ML estimates for materials that may not exist:

Al$_3$PdIn$_2$ (space group P-6m2) by ML-r2SCAN => ρ × λ (worst axis) 14.5 ×10⁻¹⁶ Ω m²
Pt7Au3 (space group R-3m) by ML-r2SCAN => density 19.5 g/cc
Tl$_3$TaO$_4$ (space group P6$_3$), T/K = 300 by ML-r2SCAN => median velocity of the phonons responsible for heat conduction 1.064 km s⁻¹
Mg$_4$WZr$_3$N$_8$ (space group R-3m) by ML-r2SCAN => density 6.28 g/cc